Surrogate-model predictions

Within ML-DFT-HSE06, the K_i-W_Hf associate in ferroelectric orthorhombic HfO2 (remark: shallow levels aren't counted) is found to have a trap depth Ec − Et (-2/0) of 1.26 eV.